Rough figures, taken from calculations and perturbed at random

{"formula": "HfZrO4", "sg": "Pc", "case": "Al in place of one Zr atom next to a Ga atom occupying a Hf site, an ordered alloy", "xc": "approximate HSE06", "remark": "the host may rearrange around Al_Zr–Ga_Hf(0)", "ε(0/-2) referenced to the valence band edge [eV]": 1.4}
{"formula": "β-Ga2O3", "case": "Al on the Ga sublattice paired with one N atom in place of a host O atom at nearest-neighbour distance", "xc": "approximate HSE06", "binding energy (positive if they attract) (Fermi level at mid-gap) [eV]": -0.37}
{"formula": "θ-Al2O3", "case": "interstitial Ge atoms carrying total charge +4", "xc": "approximate r2SCAN", "remark": "In r2SCAN a form with the displaced host atom further from the guest, or the host further rearranged, lies up to 0.2 eV below the lowest compact form", "kinetic barrier to long-range diffusion (along [0 1 0]) [eV]": 1.76}
{"formula": "wurtzite GaN", "sg": "P63mc", "case": "one Be atom in place of a host Ga atom in the first coordination shell of the H interstitial", "xc": "approximate HSE06", "charge-neutral pair binding energy [eV]": 4.2}
{"formula": "InGaZnO4", "sg": "P2/m", "case": "N on the O sublattice in the first coordination shell of Si at a site normally held by Ga, an ordered alloy", "xc": "approximate HSE06", "binding energy with the Fermi level at mid-gap [eV]": 0.29}
{"formula": "diamond cubic Si", "case": "complex of a V_Si vacancy and a vacant silicon site", "xc": "approximate HSE06", "(0/-1) level measured from the valence band maximum [eV]": 0.58}
{"formula": "polar orthorhombic HfO2", "case": "first-neighbour pair formed by N occupying one O site and a single O vacancy", "xc": "approximate HSE06", "remark": "a level of N_O–v_O may be missing", "binding energy (positive if they attract) (N_O(-1) + v_O(-2) → N_O–v_O(-3)) [eV]": -0.2}
{"formula": "zinc-blende AlAs", "case": "diffusion of interstitial vanadium, q = 0, unpaired electrons: 5", "xc": "approximate DFT-r2SCAN", "migration barrier in all three dimensions [eV]": 0.76}